Rough figures, taken from calculations and perturbed at random

Calculations on a Ge_Si-Liᵢ pair in c-Si with approximate HSE06 yield an Eb ((Ge_Si–Liᵢ)• from Ge_Si× + Liᵢ•, positive means attraction) of 0.28 eV.

With approximate HSE06, we obtain for a P_N-Fᵢ pair in wurtzite GaN [P6₃mc] (remark: F_i can rearrange into a lower defect) an Eb ((P_N–Fᵢ)• from P_N× + Fᵢ•, positive means attraction) of 1.59 eV.

With approximate HSE06, we obtain for an Al_Hf-Si_Hf pair in polar orthorhombic HfO₂ [Pca2₁] (remark: the host may rearrange around Al_Hf–Si_Hf(+2); the host may rearrange around Al_Hf(+1)) an Eb ((Al_Hf–Si_Hf)•• from Al_Hf• + Si_Hf•, positive means attraction) of 0.8 eV.

With approximate HSE06, we obtain for a Ca_Al-Si_Al pair in sapphire (Al₂O₃) (remark: some electrons of Ca_Al–Si_Al(-4) may be the host's own; the host may rearrange around Ca_Al–Si_Al(-4); some electrons of Si_Al(-3) may be the host's own) an Eb (Fermi level at the conduction band minimum, positive means attraction) of -0.27 eV.

Calculations on a Mg_Ti-N_O pair in anatase TiO₂ [I4₁/amd] with approximate HSE06 (remark: Mg_Ti–N_O(+5) has rearranged away from the named sites; Mg_Ti–N_O(+5) may not be converged) yield an Eb (Fermi level in the middle of the gap, positive means attraction) of 2.05 eV.

With approximate HSE06, we obtain for a Hf_La-Hf_La pair in hexagonal La₂O₃ [P-3m1] (remark: a level of Hf_La(0) may be missing) an Eb (neutral pair from neutral constituents, positive means attraction) of 0.62 eV.

Calculations on a Mg_Si-Ti_Si pair in beta-Si₃N₄ [P6₃/m] with approximate HSE06 yield an Eb ((Mg_Si–Ti_Si)× from Mg_Si× + Ti_Si×, positive means attraction) of 1.42 eV.

Calculations on Al on Mg's site next to Al on Mg's site in MgO [Fm-3m] with approximate HSE06 yield an Eb (Fermi level at the valence band maximum, positive means attraction) of -0.54 eV.